# Neural-network predictions for real and hypothetical materials (not first-principles results)

| formula | symmetry | case | functional | remark | result |
|---|---|---|---|---|---|
| Ba2B4Se13 | P21/c | Br-for-Se substitution | ML-DD-RSH-CAM | further charges may be stable | (0/1-) CTL above the VBM 1.23 eV |
| MgSrCaSi2O7 | P21 | - | ML-r2SCAN meta-GGA | - | bulk modulus K 88 GPa |